Formula & Symmetry & Case & Method & Result \\
\hline
FrCuTe3Se & P212121 & temperature: 300 & ML-r²SCAN+rVV10 & mean lattice thermal conductivity with one isotope of each element at 300 K by the Boltzmann equation in r2SCAN 0.43 W/(m K) \\
orthorhombic MgBe₃TeSeS₂ & Pmn2₁ & temperature: 300 & ML-DFT-r2SCAN & mean lattice thermal conductivity with one isotope of each element at 300 K by the Boltzmann equation in r2SCAN 20.7 W/(m K) \\
CuWO$_4$ & Pnma, orthorhombic & at 300 K & ML-DFT-r2SCAN & isotopically pure lattice thermal conductivity 5.0 W/(m K) \\
CaGa$_3$HSe$_4$S$_2$ & P2$_1$/c, monoclinic & temperature: 300 & ML-DFT-r2SCAN & mean lattice thermal conductivity with one isotope of each element at 300 K by the Boltzmann equation in r2SCAN 1.13 W/(m K) \\
TlSbP$_2$Se$_6$ & P2$_1$, monoclinic & - & ML-r²SCAN+rVV10 & mean lattice thermal conductivity with one isotope of each element at 300 K by the Boltzmann equation in r2SCAN 0.43 W/(m K) \\
CaWRuO$_6$ & P$\bar{3}$1c, trigonal & at 300 K & ML-DFT-r2SCAN & isotopically pure lattice thermal conductivity 4.5 W/(m K) \\
Zn3BeSe4 & P-43m & temperature: 300 & ML-DFT-r2SCAN & mean lattice thermal conductivity with one isotope of each element at 300 K by the Boltzmann equation in r2SCAN 16.5 W/(m K) \\
V$_3$O$_2$(BO$_3$) & P2$_1$2$_1$2, orthorhombic & at 300 K & ML-r²SCAN+U & isotopically pure lattice thermal conductivity 11.6 W/(m K) \\
Ca3PN & P-42m & at 300 K & ML-DFT-r2SCAN & isotopically pure lattice thermal conductivity 3.5 W/(m K) \\
Ag$_2$MgGeTe$_4$ & I$\bar{4}$, tetragonal & - & ML-r²SCAN+rVV10 & mean lattice thermal conductivity with one isotope of each element at 300 K by the Boltzmann equation in r2SCAN 0.88 W/(m K) \\
BaHfWO$_6$ & P$\bar{3}$1c, trigonal & at 300 K & ML-DFT-r2SCAN & isotopically pure lattice thermal conductivity 2.56 W/(m K) \\
Mg7ZnIn14Ga2Sn8Sb32 & P-1 & at 300 K & ML-r²SCAN+rVV10 & isotopically pure lattice thermal conductivity 4.8 W/(m K) \\
Au$_2$P$_2$S$_6$ & C2/c, monoclinic & at 300 K & ML-DFT-r2SCAN & isotopically pure lattice thermal conductivity 1.25 W/(m K) \\
Li$_3$IrH$_6$ & Im$\bar{3}$m, cubic & temperature: 300 & ML-DFT-r2SCAN & mean lattice thermal conductivity with one isotope of each element at 300 K by the Boltzmann equation in r2SCAN 2.94 W/(m K) \\
Na$_2$BeGeO$_4$ & P2$_1$/c, monoclinic & at 300 K & ML-DFT-r2SCAN & isotopically pure lattice thermal conductivity 4.0 W/(m K) \\
Ti3NbB3O13 & P3 & - & ML-DFT-r2SCAN & mean lattice thermal conductivity with one isotope of each element at 300 K by the Boltzmann equation in r2SCAN 8.5 W/(m K) \\